Compound	Method	Remark	Separation work [J/m2]
AgMg(110) on C(110) (diamond structure)	ML-r2SCAN+rVV10	this method failed a lab check	2.71
Mg(0001) on top of Si-ended La₂SiO₅(010)	ML-r2SCAN+rVV10	this method failed a lab check	0.72
Pt₃Sn(111) on top of YAlO₃(001)	ML-r2SCAN+rVV10	this method failed a lab check	1.32
CuZn(110) on top of YF₃(001)	ML-r2SCAN+rVV10	this method failed a lab check	0.56
Be(0001) on top of quartz-type SiO₂(0001)	ML-r2SCAN+rVV10	this method failed a lab check	0.19
In(101) on top of ThO₂(110)	ML-r2SCAN+rVV10	this method failed a lab check	0.89
Ag(001) on RuSi(110) (caesium chloride structure)	ML-r2SCAN+rVV10	this method failed a lab check	2.31
Ir(111) on top of TaB(101)	ML-r2SCAN+rVV10	this method failed a lab check	5.01
CuZn(110) on top of BeAl₂O₄(101)	ML-r2SCAN+rVV10	this method failed a lab check	1.05
Au(111) on top of Y₂O₃(110)	ML-r2SCAN+rVV10	this method failed a lab check	0.98
Cu₃Au(111) on top of 4H-type SiC(112̄0)	ML-r2SCAN+rVV10	this method failed a lab check	2.50
Fe(110) on Si-ended RuSi(111) (caesium chloride structure)	ML-r2SCAN+rVV10	this method failed a lab check	3.88
Mg(0001) on Ga2O3(010) (β-gallia structure)	ML-r2SCAN+rVV10	this method failed a lab check	2.35
V(110) on top of V-ended VB₂(0001)	ML-r2SCAN+rVV10	this method failed a lab check	5.68
CuAu(101) on VSi2(11−21) (C40 structure)	ML-r2SCAN+rVV10	this method failed a lab check	2.65
Cr(110) on top of NaCl(001)	ML-r2SCAN+rVV10	this method failed a lab check	0.45
Pb(001) on VB(101) (CrB structure)	ML-r2SCAN+rVV10	this method failed a lab check	1.75
Ru(0001) on HfC(110) (rock salt structure)	ML-r2SCAN+rVV10	this method failed a lab check	5.09
Al3Sc(111) on HfSiO4(100) (zircon structure)	ML-r2SCAN+rVV10	this method failed a lab check	0.93
Os(0001) on top of Bi₂O₃(010)	ML-r2SCAN+rVV10	this method failed a lab check	1.18
Li(110) on top of BaWO₄(101)	ML-r2SCAN+rVV10	this method failed a lab check	0.66
Cr(110) on MoB2(10−14) (rhombohedral MoB2 structure)	ML-r2SCAN+rVV10	this method failed a lab check	4.17
CoAl(110) on top of Pt₂Si(101)	ML-r2SCAN+rVV10	this method failed a lab check	3.14
Co(0001) on BaO-ended BaSnO3(001) (cubic perovskite structure)	ML-r2SCAN+rVV10	this method failed a lab check	0.87
Pd(001) on top of WB(112)	ML-r2SCAN+rVV10	this method failed a lab check	4.28
AgMg(110) on top of Sc-ended ScB₂(0001)	ML-r2SCAN+rVV10	this method failed a lab check	2.40
Ca(111) on top of K-ended KMgF₃(001)	ML-r2SCAN+rVV10	this method failed a lab check	0.31
Rh(001) on top of WSi₂(101)	ML-r2SCAN+rVV10	this method failed a lab check	5.06
Os(0001) on Ti-ended Ti5Si3(10−11) (Mn5Si3 structure)	ML-r2SCAN+rVV10	this method failed a lab check	4.77
Fe(110) on top of WC-ended W₂C(110)	ML-r2SCAN+rVV10	this method failed a lab check	4.54
Re(0001) on top of TeO₂(101)	ML-r2SCAN+rVV10	this method failed a lab check	1.72
Co(0001) on top of CeO₂(110)	ML-r2SCAN+rVV10	this method failed a lab check	1.74